| Crystal | Symmetry | Functional | Result |
|---|---|---|---|
| barium metaantimonate | P-31m, #162 | ML-r²SCANh | static dielectric constant 9.1 |
| PtV$_{3}$Nb$_{2}$ | P6$_{3}$/mmc, #194 | ML-r2SCAN | formation energy from the elements -0.37 eV atom⁻¹ |